{"formula": "K6Na4Ti5Sb4As6Se30", "sg": "I-4", "xc": "ML-r2SCAN+rVV10 shifted to the HSE06 gap", "index of refraction at 589 nm": 3.37}
{"formula": "O5 P1 V1", "sg": "Pnma", "xc": "ML-r2SCAN shifted to the HSE06 gap", "index of refraction at 589 nm": 2.10}
{"formula": "Br1 H1 Te1 Th1", "sg": "C222₁", "xc": "ML-r2SCAN+rVV10 shifted to the HSE06 gap", "index of refraction at 589 nm": 2.91}
{"formula": "LaAcSe3", "sg": "Cmcm", "xc": "ML-r2SCAN shifted to the HSE06 gap with spin–orbit coupling", "index of refraction at 589 nm": 2.94}
{"formula": "Cd1 Co1 O3 Sr1", "sg": "P1", "xc": "ML-r2SCAN+U", "index of refraction at 589 nm": 2.29}
{"formula": "Cs3 F10 Hf1 K3", "sg": "P4/mbm", "xc": "ML-r2SCAN shifted to the HSE06 gap", "index of refraction at 589 nm": 1.47}
{"formula": "Ge2 H6 Mg7 O14", "sg": "P6₃", "xc": "ML-r2SCAN shifted to the HSE06 gap", "index of refraction at 589 nm": 1.67}
{"formula": "Cs1 Na1 O4 U1", "sg": "I4mm", "xc": "ML-r2SCAN shifted to the HSE06 gap", "index of refraction at 589 nm": 1.90}